{"compound": "Cu2In2Te3S", "space_group": "C2", "method": "ML-r²SCAN", "Tr(κL)/3 of the isotopically pure material at room temperature (BTE, r2SCAN functional) [W/m·K]": 6}
{"compound": "hexagonal Fr3HfAtCO5", "space_group": "P6_3/mmc", "method": "ML-r2SCAN+rVV10", "hole effective mass mh* [m_0]": 1.6}
{"compound": "monoclinic CaIn2SiN4", "space_group": "Pm", "method": "ML-r²SCAN", "hole effective mass mh* [m_0]": 1.3}
{"compound": "Pt3SeS2", "space_group": "P42/mmc", "system": "temperature: 300", "method": "ML-r²SCAN", "Tr(κL)/3 of the isotopically pure material at room temperature (BTE, r2SCAN functional) [W/m·K]": 48}
{"compound": "a-Te0.5Ge0.42As0.08", "method": "ML-HSE", "remark": "a learned potential made the glass", "estimated electronic band gap ignoring tail states [eV]": 1.2}
{"compound": "Sr3Si2C2", "space_group": "Cmcm", "method": "ML-HSE", "ΔEf [eV atom⁻¹]": -0.2}
{"compound": "amorphous Ti84Sr9Ca7 oxide", "method": "ML-r²SCAN", "remark": "a learned potential made the glass", "static relative permittivity εr": 28}
{"compound": "TaAl3–AlGaSb2 (001) interface", "method": "ML-r2SCAN with HSE06 band edges", "remark": "this method failed a lab check", "electron Schottky barrier [eV]": 0.4}